Estimates, from a fitted model

For each compound: ML-estimated lattice constant c [Å]; ML-estimated α_L [10⁻⁶/K]
Ca5Tb5Al12Si6S4 (P4/mmm) | 10.55 13
RbMo3I7 (P-31c) | 13.46 30
PrHO (P4/nmm) | 5.81 12
K2Sn(AsSe3)2 (P-3) | 9.68 26
GaFeAsO (P4/nmm) | 8.70 14
KAl6Os (P-4c2) | 7.55 14
In0.92Hg0.08 (I4/mmm) | 5.24 29
DyAu3Be7 (R-3c) | 8.63 11